Estimated by a model fitted to DFT

compound	method	remark	ideal work of separation [J/m2]
Al(100) (Fm$\bar{3}$m)/LaRh(001) (Cmcm) junction	ML-estimated r²SCAN+rVV10	-	2.69
Fm-3m ErAs(100) on P6/mmm VB2(10-11)	ML-estimated r²SCAN+rVV10	-	1.84
Fm-3m HoS(100) on P42/mnm MoO2(001)	ML-estimated r²SCAN+rVV10	-	1.93
Fm-3m LaBi(100) on P-3m1 La2O3(0001)	ML-estimated r²SCAN+rVV10	this method failed a lab check: work of separation	0.96